ML-r2SCAN+rVV10 gives CuZn(110) deposited on GaN(11−20) (remark: this method failed a lab check) a work of separation of 1.62 J/m². ML-r2SCAN+rVV10 predicts that K(110) deposited on Mo5Si3(101) (remark: this method failed a lab check) has a work of separation of 1.18 J/m². ML-r2SCAN+rVV10 predicts that Tl(0001) deposited on K-terminated KMgF3(001) (remark: this method failed a lab check) has a work of separation of 0.24 J/m². ML-r2SCAN+rVV10 gives CuAu(101) on Sr-ended SrHfO3(101) (orthorhombic perovskite structure) (remark: this method failed a lab check) a work of separation of 0.97 J/m².